compound  symmetry  method  remark  result
AuMg/a-HfSiO4  -  ML-r2SCAN  a learned potential made the glass; this method failed a lab check  EWF 3.81 eV
SrPtGa2  Cmcm  ML-r2SCAN+rVV10  -  estimated bandgap 0.00 eV
rhombohedral BaBe2TeO6  R3  ML-r2SCAN  -  optical permittivity ε_opt 3.24
(011)-oriented monoclinic Ba2In7CuSi3Te3S4 surface  P21/c  an ML model of the study of adsorption in HSE06+D4 (starting from r2SCAN's structures)  -  ΔE_ads(CO) at the HSE06-D4 level -0.65 eV